Machine-learning estimates, not calculations

Compound & Functional & Remark & Result \\
\hline
Al3Sc(111)/Li-ended lithium aluminate (101) stack & ML-predicted r²SCAN+rVV10 & this method failed a lab check: a work of adhesion's change between two substrates & work of separation (WoS) 0.88 J/m² \\
Fm-3m Pt(100) on P-3m1 BaMg2P2(0001) & ML-predicted r²SCAN+rVV10 & this method failed a lab check: work of separation & work of interfacial separation 2.75 J/m² \\
cubic HfRu(110)/hexagonal LiPd(10-10) & ML-predicted r²SCAN+rVV10 & - & work of interfacial separation 3.76 J/m² \\
Pnma IrSi(101) on Fm-3m NaH(100) & ML-predicted r²SCAN+rVV10 & this method failed a lab check: work of separation & work of interfacial separation 1.01 J/m² \\
fcc platinum(111)/cubic SrN2O6(111) & ML-predicted r²SCAN+rVV10 & this method failed a lab check: work of separation & work of interfacial separation 0.46 J/m² \\
hexagonal zirconium(10-10)/rhombohedral antimony(0001) & ML-predicted r²SCAN+rVV10 & - & work of interfacial separation 2.33 J/m² \\
Fm-3m PbS(100) on Amm2 KNbO3(100) & ML-predicted r²SCAN+rVV10 & - & work of interfacial separation 0.32 J/m² \\
Pm-3m ZrRu(110) on Fd-3m LuIr2(110) & ML-predicted r²SCAN+rVV10 & - & work of interfacial separation 4.29 J/m² \\
antifluorite potassium telluride (111)/trigonal gallium arsenate (0001) & ML-predicted r²SCAN+rVV10 & - & work of interfacial separation 1.08 J/m² \\
tetragonal titanium trialuminide (112)/B2 PrMg(110) & ML-predicted r²SCAN+rVV10 & - & work of interfacial separation 2.15 J/m² \\
rhombohedral La2GeI2(0001)/cubic gallium arsenide (111)A & ML-predicted r²SCAN+rVV10 & - & work of interfacial separation 0.22 J/m² \\
hexagonal thulium(10-10)/hexagonal manganese telluride (10-10) & ML-predicted r²SCAN+rVV10 & this method failed a lab check: work of separation & work of interfacial separation 1.87 J/m² \\